Approximate values from a learned model for known or invented materials (not first-principles results).

[ML-r2SCAN] RaV2O6(010) slab (C2/m, monoclinic), from the bulk band edges: ionization energy = 6.87 eV
[ML-r2SCAN] Sr(ONa)2(100) slab (Pnma, orthorhombic), from the bulk band edges: ionization energy = 3.04 eV